Approximate values: calculated results with some random noise added.

In approximate HSE06, the pair binding energy (positive = bound) for neutral defects associated with a V_Ga-Si_Ga pair in GaP (remark: Si_Ga–v_Ga can rearrange into a lower defect; v_Ga can rearrange into a lower defect) is about 2.23 eV.
According to approximate r2SCAN+rVV10, the work of separation for a monoclinic XeF₄(102̄)/tetragonal SrMoO₄(001) junction equals 0.44 J/m².
The approximate r2SCAN (VASP, on a learned potential's structure, cutoff ev: 450, mesh ang: 32, semicore: True) functional places the segregation energy normalized by the number of defects for a Σ5(210) rhodium grain boundary with sulfur occupying interstitial position 1 at about -1.87 eV.
Estimated valence band offset of phosphorene with respect to ZrS₃ for ZrS₃/phosphorene bilayer (remark: this method failed a lab check: barrier for holes) (approximate r2SCAN+rVV10 with HSE06 band edges): about 1.5 eV.
The short answer is that the approximate r2SCAN segregation energy from bulk Ge for Ge on (110) Si with C substitution for either Ge or Si at the interface (1.59×10¹⁴ atoms/cm²) is -0.31 eV.
